Compound	Theory	Remark	Work of separation [J/m²]
MnGa (001) covered by trigonal Si3N4 (10-10)	ML-r2SCAN+rVV10	this method failed a lab check	3.12